Surrogate-model predictions

estimated HSE06 run on HfZrO4 (Pc), complex of a P_O substitution and a N atom at an interstitial site, an ordered alloy (remark: shallow levels aren't counted) finished: (+8/+6) level measured from the valence band maximum = 0.83 eV
ML-estimated HSE06 run on 4H-SiC (P63mc), S on Si's site next to Sc on C's site (remark: shallow levels aren't counted) finished: transition level above valence band (0/-1) = 2.73 eV
ML-predicted HSE06 run on 2H-MoS2 (P63/mmc), C on S's site next to Sn on Mo's site (remark: shallow levels aren't counted) finished: ε(0/-1) above the valence band maximum = 0.23 eV
estimated HSE06 run on monoclinic HfO2, first-neighbour pair formed by the Na-on-Hf substitution and Y on the Hf sublattice (remark: shallow levels aren't counted) finished: thermodynamic +1/0 level above the valence band = 0.49 eV
surrogate HSE06 run on 2H-WSe2, Ca on W's site next to F on Se's site (remark: shallow levels aren't counted) finished: transition level above valence band (-1/-2) = 0.91 eV
ML-predicted HSE06 run on β-Ga2O3 (C2/m), P_Ga-Si_Ga pair (remark: shallow levels aren't counted) finished: +3/+1 thermodynamic level (from VBM) = 3.35 eV
ML-HSE06 run on theta-Al2O3 (C2/m), N substituting for O in the first coordination shell of a single I atom replacing O (remark: shallow levels aren't counted) finished: ε(0/-2) − E_V = 6.57 eV
estimated HSE06 run on hexagonal lanthanum oxide, Si dopant on a La site adjacent to an interstitial vanadium atom (remark: shallow levels aren't counted) finished: E(+6/+4) - E_VBM = 1 eV